Machine-learning estimates, not calculations

| compound | method | remark | W_sep [J m⁻²] |
|---|---|---|---|
| FeSi(110) (P213) with a Th3P4(110) (I-43d) overlayer | ML-predicted r²SCAN+rVV10 | - | 2.74 |
| C-terminated Ti3AlC(111) (antiperovskite type) covered by Cu(001) | ML-predicted r²SCAN+rVV10 | this method has passed no lab check, and failed one on pairs that react | 3.48 |
| ScAs(100) (Fm-3m) with an Ir3Si4(100) (Pnma) overlayer | ML-predicted r²SCAN+rVV10 | - | 1.89 |
| Sr4P2O(001) (I4/mmm) with a MgB2(10-11) (P6/mmm) overlayer | ML-predicted r²SCAN+rVV10 | this method failed a lab check: work of separation | 0.89 |
| Ag(111) on Bi2O3(010) (bismite structure) | ML-predicted r²SCAN+rVV10 | this method failed a lab check: a work of adhesion's change between two substrates | 0.6 |
| InN(10-10) (P63mc) with a NiMnSb(100) (F-43m) overlayer | ML-predicted r²SCAN+rVV10 | this method failed a lab check: work of separation | 2.18 |
| La2SiO5(100) (P21/c) with a CdSe(11-20) (P63mc) overlayer | ML-predicted r²SCAN+rVV10 | - | 0.74 |
| La(111) on Nb-ended Nb2AlC(0001) (211 MAX structure) | ML-predicted r²SCAN+rVV10 | this method has passed no lab check, and failed one on pairs that react | 3.09 |
| CoSn2(101) (I4/mcm) with a HfN(100) (Fm-3m) overlayer | ML-predicted r²SCAN+rVV10 | - | 1.85 |
| Fm-3m Co2FeAl(110) on P4/nmm LaOBr(001) | ML-predicted r²SCAN+rVV10 | this method failed a lab check: work of separation | 0.36 |
| BaSnO3(110) (Pm-3m) with a TaNi3(010) (Pmmn) overlayer | ML-predicted r²SCAN+rVV10 | this method failed a lab check: work of separation | 3.02 |
| MgAg(110) (Pm-3m) with a Re(0001) (P63/mmc) overlayer | ML-predicted r²SCAN+rVV10 | - | 2.98 |
| BaAgP(10-10) (P63/mmc) with a BaMg2P2(10-11) (P-3m1) overlayer | ML-predicted r²SCAN+rVV10 | - | 0.8 |
| ZnTe(100) (F-43m) with an In(110) (I4/mmm) overlayer | ML-predicted r²SCAN+rVV10 | this method failed a lab check: work of separation | 0.65 |
| La2O3(0001) (P-3m1) with a Nb(110) (Im-3m) overlayer | ML-predicted r²SCAN+rVV10 | this method failed a lab check: work of separation | 1.59 |
| Pnma MoGe2(001) on C2/m In2Ge2O7(010) | ML-predicted r²SCAN+rVV10 | this method failed a lab check: work of separation | 2.2 |
| CsICl2(10-11) (R-3m) with a TlInSe2(100) (I4/mcm) overlayer | ML-predicted r²SCAN+rVV10 | - | 0.22 |
| OsP2(101) (Pnnm) with an Ir3Ge7(100) (Im-3m) overlayer | ML-predicted r²SCAN+rVV10 | this method failed a lab check: work of separation | 2.57 |
| PdSb2(111) (Pa-3) with a ZrRu(111) (Pm-3m) overlayer | ML-predicted r²SCAN+rVV10 | - | 3.82 |
| P63/mmc Hf(0001) on Pnma IrGe(001) | ML-predicted r²SCAN+rVV10 | - | 4.43 |
| Ag2BaSnSe4(010) (I222) with a Nb4N5(100) (I4/m) overlayer | ML-predicted r²SCAN+rVV10 | this method failed a lab check: work of separation | 1.31 |
| Y2BiO2(001) (I4/mmm) with a LaMg3(111) (Fm-3m) overlayer | ML-predicted r²SCAN+rVV10 | - | 2.32 |
| HoTl(100) (Pm-3m) with a Ti3O(10-11) (P-31c) overlayer | ML-predicted r²SCAN+rVV10 | - | 3.28 |
| P63/mmc TlInS2(10-12) on Fm-3m LiH(100) | ML-predicted r²SCAN+rVV10 | - | 0.35 |